A fitted model's guesses for possibly hypothetical materials (not first-principles results).

amorphous C83Nb10Ta7 oxide | ML-r2SCAN with HSE06's shift (remark: a learned potential made the glass; this method failed a lab check) | predicted Tauc optical gap 4.5 eV
melt-quenched amorphous S68As16Te9Si7 | ML-HSE06 (remark: a learned potential made the glass) | predicted band gap (tail states excluded) 2.5 eV
amorphous Al2O3–Lu3Ta interface | ML-r2SCAN (remark: a learned potential made the glass) | unrelaxed W_sep 4.1 J m-2
amorphous HfO2–Ru3Mn interface, with 2 O/nm² at the interface | ML-r2SCAN (remark: a learned potential made the glass; this method failed a lab check) | eWF 4.5 eV
NbTa3S6 (P6322) | ML-r2SCAN | m_h* 0.4 mₑ
V6HfN7 (R-3m) | ML-r2SCAN | formation energy -1.3 eV per atom
Hg5Cd31Te28S8 (P-4m2) | ML-r2SCAN+rVV10 | shear elastic modulus 13 GPa
melt-quenched amorphous HfO2-SrO (35 mol% SrO, balance HfO2) | ML-r2SCAN (remark: a learned potential made the glass) | static k value 16